Estimates, from a fitted model

For each compound: ML-estimated band gap [eV]; ML-estimated linear thermal expansion coefficient [10⁻⁶/K]; ML-estimated Debye temperature [kelvins]; ML-estimated static dielectric constant
Bi₃Ba₅: 0.16 18.8 140 20.3
CsGd₀.₉K₀.₁S₂: 3.7 16.4 229 11.7
Ba₄Ge₃Se₀.₅S₈.₅Cl₂: 2.8 14.7 223 9.7
barium zirconium selenide (BaZrSe₃): 1.1 14.3 223 57
NiSi₂S₂N₂: 2.1 9.2 423 8.5
Al1.4B0.6O3: 8.0 5.7 845 6.9
CdK₂P₄O₁₂: 6.0 17.4 380 6.0
Gd0.42Sc1.58Se3: 1.1 12.3 274 21.2
Ca₂EuSb₂: 1.0 14.7 224 15.5
Ge₀.₉₉₅Cr₀.₀₀₅Te: 0.63 14.7 214 103
BiOI₀.₂₄Br₀.₇₆ [P4/nmm]: 2.1 21.4 162 40.9
BeBa₂Sb₂: 0.9 14.8 195 17.9
Na₀.₁Cu₀.₉Se₂: 1.0 15.1 227 14.6
LiNb₀.₉Ta₀.₁O₃: 3.9 14.0 522 40.7
La1.2Sr2.7Re0.1Ru0.9O7.31: 1.5 10.2 374 22.8
Ga₂Li₂SiSe₆: 3.1 11.0 245 8.9
NdBiAl₂O₅.₉₆S₀.₀₄: 3.7 8.6 488 34.8
Ba₃SiSb₂Se₈: 1.4 16.6 179 22.3
Nd₃MoBr₃S₆: 1.9 16.0 225 14.8
PtBa₂Ge₂O₈: 2.9 9.9 314 9.6
P₀.₉₇Ta₀.₀₃: 0.8 10.8 324 12.5
Fe₂.₅₆Ti₀.₄₄O₄: 1.5 10.0 516 20.0
Bi₃NbO₇: 2.7 9.1 293 78
WS₁.₃Se₀.₇: 1.9 7.5 249 11.6
Na₂SiH₁₂S₉: 4.2 26.7 244 5.6
Gd₃RuO₆.₉₅Te₀.₀₅: 1.7 8.7 408 24.5
Cs₃P₄Rh₃O₁₆ [C2/c]: 2.3 12.9 335 6.8
Cd0.02In0.98Te0.1As0.9: 0.55 5.8 229 15.3
AgMg₃AsS₆: 2.5 11.0 291 9.0
Al₀.₂₅Ga₁.₇₅TeS₂: 2.6 8.8 250 8.6
Y2Se3: 2.2 10.0 246 14.2
Ba4MnGe4F22: 5.3 18.1 285 7.9